Estimated by a model fitted to DFT

| Compound | Method | Remark | Result |
|---|---|---|---|
| thorium(100)/gadolinium antimonide (100) junction | estimated r²SCAN+rVV10 | - | ideal work of separation (W_sep) 2.5 J/m2 |
| vanadium nitride (100)/iron palladium (001) junction | estimated r²SCAN+rVV10 | - | ideal work of separation (W_sep) 3.6 J/m2 |
| zirconium(0001) bonded to rock salt-type hafnium nitride (001) | estimated r²SCAN+rVV10 | this method has passed no lab check, and failed one on pairs that react | separation work 3.4 J/m2 |
| trivanadium silicide (110)/MgAu(100) junction | estimated r²SCAN+rVV10 | - | ideal work of separation (W_sep) 3.4 J/m2 |
| potassium tetrachloropalladate(II) (001)/lithium fluoride (100) junction | estimated r²SCAN+rVV10 | - | ideal work of separation (W_sep) 0.2 J/m2 |
| tin(100) bonded to M′-fergusonite-type yttrium tantalate (010) | estimated r²SCAN+rVV10 | this method failed a lab check: a work of adhesion's change between two substrates | separation work 0.4 J/m2 |
| P4/nmm LaOCl(001) on I4/mmm Sr2ZnN2(001) | estimated r²SCAN+rVV10 | - | ideal work of separation (W_sep) 0.3 J/m2 |
| pentamolybdenum trisilicide (100)/NbGa3(101) junction | estimated r²SCAN+rVV10 | - | ideal work of separation (W_sep) 3.7 J/m2 |